Estimates, from a fitted model

For each compound: ML-estimated volume per atom V₀ [Å³/atom]; ML-estimated formation enthalpy [eV/atom]
BaBrFO6U: 16.8 -2.32
MnTe3Th: 29 -1.08
C8Na4O10UW6 (space group P-1): 13.7 -1.21
Li4O6Rb2U: 14.5 -2.50
Cl7Na3Th (space group P21/m): 26 -2.29
KNpO7Si2: 14.8 -3.09
U2Si2WSe4: 22 -0.96
PuRbS7Sb2: 26 -0.85
Cl16Np7 (space group Pnnm): 26 -2.29
Pt3Th7: 28 -0.81
FeO3Th (space group Pm-3m): 12.7 -3.00
Li3ThO4: 11.5 -2.88
ThCo2B6: 9.5 -0.51
F5H6O6U: 11.4 -1.57
U6Ag4Se0.8S10.2: 22 -1.39
S6Sr2Th: 24 -1.88
Br4O2PuTb2: 24 -2.81
HoPo0.99Zn0.01: 30 -1.33
O11Rb2SrU3: 16.5 -3.15
Br4F4Gd3U: 22 -3.04
U2AgBi: 26 -0.18
ThP4: 21 -0.77
Nb2O7U2: 13.0 -3.18
NiPdTh: 19.2 -0.69